# Machine-learning estimates for materials that may not exist

amorphous Hf86Ta7Al7 oxide
functional: ML-r2SCAN+rVV10
remark: a learned potential made the glass
mass density (ρ): 9.12 g/cm³

KBiMoO8S in No. 82
functional: ML-r2SCAN
effective mass of electrons: 2.20 mₑ